Crystal; Space group; Method; Result
cobalt phosphoselenide (CoPSe); P213, no. 198; ML-DFT (r2SCAN); hole eff. mass 0.5 m_0
KTl2AsF6; Fm-3m, no. 225; ML-hybrid DFT (HSE06); electronic dielectric constant 2.8